Machine-learning estimates, not calculations

molybdenite (MoS2) [P63/mmc], W at a site normally held by Mo adjacent to La on the Mo sublattice | ML-estimated HSE06 | binding energy (positive if they attract) (La_Mo(0) + W_Mo(0) → La_Mo–W_Mo(0)) 0.07 eV
fluorite CaF2, Lu substituting for Ca next to substitutional O on the F sublattice | ML-estimated HSE06 | binding energy at E_F = mid-gap 1.08 eV